- VTl3Se4 (I-43m, No. 217): ML-r2SCAN+rVV10 (remark: without LO-TO splitting) ω_max(Γ) 363 cm⁻¹